Machine-learning estimates, not calculations

crystal  theory  remark  work of separation [J/m²]
Zr5Te4 (110) (I4/m)/Ni2Ge (001) (Pnma)  surrogate r²SCAN+rVV10  -  2.18
K (100) (Im-3m)/CoSi2 (111) (Fm-3m)  surrogate r²SCAN+rVV10  -  1.36
C (0001) (P63/mmc)/NaHF2 (11-20) (R-3m)  surrogate r²SCAN+rVV10  this method failed a lab check: work of separation  0.23
AgLaOS (001) (P4/nmm)/Ba2NF (10-14) (R-3m)  surrogate r²SCAN+rVV10  -  1.6
K (110) on a MoO2 (−101) (tugarinovite type) substrate  surrogate r²SCAN+rVV10  this method has passed no lab check, and failed one on pairs that react  1.36
Fm-3m LaMg3(111) on Pnma MoO3(100)  surrogate r²SCAN+rVV10  this method failed a lab check: work of separation  4.4
Pmn21 Cu2HgSiS4(110) on 4H SiC(10-10)  surrogate r²SCAN+rVV10  -  1.83
YRh2 (111) (Fd-3m)/MoSi2 (110) (I4/mmm)  surrogate r²SCAN+rVV10  -  3.46
AgSbF6 (110) (Ia-3)/MnF2 (100) (P42/mnm)  surrogate r²SCAN+rVV10  -  0.47
TaB2 (0001) (P6/mmm)/TiSi2 (001) (Fddd)  surrogate r²SCAN+rVV10  -  4.9
MoSi2 (001) (I4/mmm)/TiRu (111) (Pm-3m)  surrogate r²SCAN+rVV10  -  4.95
Li2S (111) (Fm-3m)/BaCu4S3 (010) (Cmcm)  surrogate r²SCAN+rVV10  -  0.54
RbAlF4 (001) (P4/mbm)/BaHBr (001) (P4/nmm)  surrogate r²SCAN+rVV10  -  0.08
V3Ge (100) (Pm-3n)/Ca4Sb2O (001) (I4/mmm)  surrogate r²SCAN+rVV10  this method failed a lab check: work of separation  1.87
La2O2Se (01-11) (P-3m1)/SrTiO3 (100) (Pm-3m)  surrogate r²SCAN+rVV10  -  1.32
CsS (010) (Immm)/Be2C (111) (Fm-3m)  surrogate r²SCAN+rVV10  -  0.37